Output of a DFT surrogate for real and hypothetical materials (not calculations):

Calculations on CaMg2 on c-BN(110) with ML-r2SCAN with HSE06 band edges (remark: this method failed a lab check) yield an n-type Schottky barrier of 2.18 eV.
With ML-r2SCAN+U, we obtain for LiVO2 [C2/m, No. 12] (remark: without LO-TO splitting) an ω_max(Γ) of 606 cm^-1.